{"compound": "P-3m1 PtSe2(0001) on P3121 BiPO4(10-10)", "method": "ML-r²SCAN+rVV10 with HSE06 band edges", "remark": "this method failed a lab check", "Schottky barrier height for electrons [eV]": 1.56}
{"compound": "orthorhombic AgInS2", "system": "fluorine atom occupying a sulfur lattice site (F_S)", "method": "ML-HSE06", "remark": "further charges may be stable", "charge-state transition level (1+/0) referenced to the VBM [eV]": 1.58}